{"formula": "MgTaPd4", "sg": "C2/m, monoclinic", "case": "(11-1) facet", "xc": "ML-r2SCAN meta-GGA", "surface energy [J/m²]": 1.77}
{"formula": "Rb4Mg2Mn6Te9Se", "sg": "P1", "case": "(10-2) surface", "xc": "ML-r2SCAN meta-GGA", "surface energy [J/m²]": 0.27}